Estimates for ideal, clean interfaces

crystal	theory	work of separation [J/m²]
CsCl-type LiTl(110) with a cubic AcH2(110) overlayer	estimated r2SCAN+rVV10	1
pyrite-type RuTe2(111) with a trigonal CaMg2Bi2(0001) overlayer	estimated r2SCAN+rVV10	1.1